A fitted model's guesses for real and hypothetical materials.

Calculations on a gold(001)/zircon-structured yttrium orthovanadate (100) stack with ML-r²SCAN+rVV10 with HSE06 band edges yield an n-type barrier height of 0.7 eV.